Surrogate-model predictions for materials that may not exist (not first-principles results).

Q: What does ML-r2SCAN+rVV10 give for anti-CdI2-type Ta₂C(011̄2) covered by Cd(0001)?
A: The spacing is 1.9 Å.

Q: What does ML-r2SCAN+rVV10 give for rhombohedral MoB2-type MoB₂(101̄4) covered by TiN(001)?
A: The spacing is 2.1 Å.

Task: estimate the ML-r2SCAN+rVV10 result for Ce(111) on MoB(110) (α-MoB structure).
Answer: spacing 2.1 Å

Task: estimate the ML-r2SCAN+rVV10 result for B-terminated aluminium diboride-type TaB₂(0001) covered by W(110).
Answer: spacing 1.9 Å

Q: What does ML-r2SCAN+rVV10 give for zircon-type YPO₄(100) covered by NiAl(110)?
A: The spacing is 2.0 Å.

Task: estimate the ML-r2SCAN+rVV10 result for Ni(001) on TiSi2(001) (C49 structure).
Answer: spacing 1.6 Å

Task: estimate the ML-r2SCAN+rVV10 result for ThH2-type Pt₂Si(100) covered by Rh(111).
Answer: spacing 2.1 Å

Task: estimate the ML-r2SCAN+rVV10 result for HfO₂(111) (baddeleyite type) covered by TiAl(101).
Answer: spacing 1.3 Å

Task: estimate the ML-r2SCAN+rVV10 result for antifluorite-type Na₂O(110) covered by TiN(001).
Answer: spacing 2.2 Å

Task: estimate the ML-r2SCAN+rVV10 result for Rh(111) on Ti-ended Ti2SC(0001) (211 MAX structure).
Answer: spacing 2.2 Å

Q: What does ML-r2SCAN+rVV10 give for NiAl(110) on Li3PO4(110) (lithiophosphate structure)?
A: The spacing is 2.3 Å.

Task: estimate the ML-r2SCAN+rVV10 result for TiSi₂(111) (C49 type) covered by Cu(001).
Answer: spacing 1.5 Å

Q: What does ML-r2SCAN+rVV10 give for Cu(111) on GaPO4(01−12) (berlinite structure)?
A: The spacing is 1.7 Å.

Task: estimate the ML-r2SCAN+rVV10 result for rock salt-type LiCl(110) covered by Ir(111).
Answer: spacing 2.5 Å

Task: estimate the ML-r2SCAN+rVV10 result for Pd(111) on Al-ended Ti3AlC2(0001) (312 MAX structure).
Answer: spacing 2.0 Å

Task: estimate the ML-r2SCAN+rVV10 result for scheelite-type CaMoO₄(001) covered by Au(001).
Answer: spacing 2.5 Å

Task: estimate the ML-r2SCAN+rVV10 result for NiAl(110) on Ta-ended TaN(0001) (ε-TaN structure).
Answer: spacing 2.0 Å

Task: estimate the ML-r2SCAN+rVV10 result for cubic perovskite-type KTaO₃(110) covered by Ca(001).
Answer: spacing 1.1 Å

Q: What does ML-r2SCAN+rVV10 give for In(101) on ZnTiO3(10−14) (ilmenite structure)?
A: The spacing is 2.0 Å.

Task: estimate the ML-r2SCAN+rVV10 result for orthorhombic perovskite-type LaGaO₃(010) covered by Cu(001).
Answer: spacing 1.5 Å

Q: What does ML-r2SCAN+rVV10 give for Ni(111) on Ta2B(101) (CuAl2 structure)?
A: The spacing is 1.7 Å.

Q: What does ML-r2SCAN+rVV10 give for Ta-terminated aluminium diboride-type TaB₂(0001) covered by Na(110)?
A: The spacing is 2.9 Å.

Task: estimate the ML-r2SCAN+rVV10 result for B-terminated aluminium diboride-type VB₂(0001) covered by Pb(111).
Answer: spacing 2.5 Å

Q: What does ML-r2SCAN+rVV10 give for litharge-type PbO(001) covered by TiN(001)?
A: The spacing is 3.0 Å.